YIr on diamond(111) | ML-r2SCAN with HSE06 band edges (remark: this method failed a lab check) | φBn: 4.18 eV
AlxGa1−xSb (x = 0.875)/In0.625Al0.375P0.6875Sb0.3125 interface on a (110) In0.0625Al0.9375Sb substrate | ML-HSE06 + spin-orbit coupling (remark: this method failed a lab check) | ΔEv (Al0.875Ga0.125Sb relative to In0.625Al0.375P0.6875Sb0.3125): 0.10 eV
ordered BeTe0.5Se0.5 (space group P3m1), Te_Be center | ML-r2SCAN+rVV10 with HSE06 band edges (remark: further charges may be stable) | transition level ε(+/0) measured from the VBM: 0.64 eV
LaRh2InAl (space group P4/nmm) | ML-DFT-r2SCAN | formation enthalpy: -0.85 eV per atom
Zr2Fe4Ag9Pd3O6 (space group C2/m) | ML-DFT-r2SCAN | ωp: 2.89 eV
ordered Mg0.5Cd0.5S (space group I-42d) | ML-r2SCAN+rVV10 | average electron effective mass: 0.244 m_0
Rb2FeF5 (space group Pnma) | ML-DFT-HSE06 | ε∞: 2.19
NaCaSb (space group P-62m) | ML-r2SCAN+rVV10 (remark: without LO-TO splitting) | maximum zone-center phonon frequency (no LO-TO splitting): 226 cm⁻¹